Machine-learning estimates for materials that may not exist (not calculations):

When TaSn2 in Fddd is calculated with ML-r²SCAN, the atomization energy per atom is 4.8 eV atom⁻¹.

When C13H9BrO in P-1 is calculated with ML-r2SCAN+rVV10, the atomization energy per atom is 5.3 eV atom⁻¹.

When Ba3Pt4Sn4 in Immm, orthorhombic is calculated with ML-r²SCAN, the atomization energy per atom is 4.7 eV atom⁻¹.

We ran ML-r²SCAN on In3Os2Pd18Y in P3c1, trigonal and found that its atomization energy per atom is 4.5 eV atom⁻¹.

We ran ML-r²SCAN on Ta4AlC2 in Cmcm and found that its atomization energy per atom is 7.7 eV atom⁻¹.

We ran ML-r²SCAN on ordered Nb0.75Ta0.25Mn in P4/mmm, tetragonal and found that its atomization energy per atom is 5.0 eV atom⁻¹.

When AgCu3Ge2Se4Te2 in Pm, monoclinic is calculated with ML-r²SCAN, the atomization energy per atom is 3.3 eV atom⁻¹.

We ran ML-r²SCAN on Co13Sn2 in P-1, triclinic and found that its atomization energy per atom is 4.4 eV atom⁻¹.

When Ti6GeSi2 in P-62m is calculated with ML-r²SCAN, the atomization energy per atom is 5.3 eV atom⁻¹.

We ran ML-r2SCAN+rVV10 on Al2F8Mg in C2/m, monoclinic and found that its atomization energy per atom is 5.3 eV atom⁻¹.

When Au2Cu4Zr3 in C2/m, monoclinic is calculated with ML-r²SCAN, the atomization energy per atom is 4.7 eV atom⁻¹.

When NaScSn in P4/nmm, tetragonal is calculated with ML-r²SCAN, the atomization energy per atom is 3.2 eV atom⁻¹.

We ran ML-r²SCAN on (H3O)NO3 in R3c and found that its atomization energy per atom is 3.5 eV atom⁻¹.

When GaNiSr2Zn6 in R-3m, rhombohedral is calculated with ML-r²SCAN, the atomization energy per atom is 2.3 eV atom⁻¹.

We ran ML-r2SCAN+rVV10 on Al2AsBi in P-4m2, tetragonal and found that its atomization energy per atom is 3.5 eV atom⁻¹.

We ran ML-r²SCAN on C5TaZr4 in C2/m, monoclinic and found that its atomization energy per atom is 7.8 eV atom⁻¹.

We ran ML-r2SCAN+rVV10 on Bi3Ni2Sb3 in P31m, trigonal and found that its atomization energy per atom is 3.3 eV atom⁻¹.

When BSc2Te in P63/mmc, hexagonal is calculated with ML-r²SCAN, the atomization energy per atom is 5.0 eV atom⁻¹.

We ran ML-r2SCAN+rVV10 on K4Cd2GeSiTe8 in Cc and found that its atomization energy per atom is 2.9 eV atom⁻¹.

When Mg12FeAs3S20 in Pm is calculated with ML-r2SCAN+rVV10, the atomization energy per atom is 3.8 eV atom⁻¹.

We ran ML-r²SCAN on Be2CdO6S in P-1, triclinic and found that its atomization energy per atom is 4.9 eV atom⁻¹.

We ran ML-r²SCAN on Ag2FeGeRh4 in P4/mmm, tetragonal and found that its atomization energy per atom is 4.6 eV atom⁻¹.

When Ni2Sc7Te2 in Imm2, orthorhombic is calculated with ML-r²SCAN, the atomization energy per atom is 4.5 eV atom⁻¹.

When Au3MgZn3 in R-3, rhombohedral is calculated with ML-r²SCAN, the atomization energy per atom is 2.7 eV atom⁻¹.

When TiSb in P63/mmc is calculated with ML-r²SCAN, the atomization energy per atom is 4.2 eV atom⁻¹.

When IrRu5Zr6 in Immm, orthorhombic is calculated with ML-r²SCAN, the atomization energy per atom is 6.8 eV atom⁻¹.

We ran ML-r²SCAN on Sc5SiTe5 in C2/m, monoclinic and found that its atomization energy per atom is 4.6 eV atom⁻¹.

When La2GeO4(CO3) in P-1 is calculated with ML-r²SCAN, the atomization energy per atom is 6.4 eV atom⁻¹.

When Ca2Ir3O18Ra6Ru in Cm, monoclinic is calculated with ML-r²SCAN, the atomization energy per atom is 5.2 eV atom⁻¹.

We ran ML-r2SCAN+rVV10 on CdGe2MgN4 in I-4, tetragonal and found that its atomization energy per atom is 4.2 eV atom⁻¹.

We ran ML-r²SCAN on Al2La3Ni2 in C2/m, monoclinic and found that its atomization energy per atom is 4.5 eV atom⁻¹.

We ran ML-r2SCAN+rVV10 on Cl2PaTe2 in C2/m, monoclinic and found that its atomization energy per atom is 4.4 eV atom⁻¹.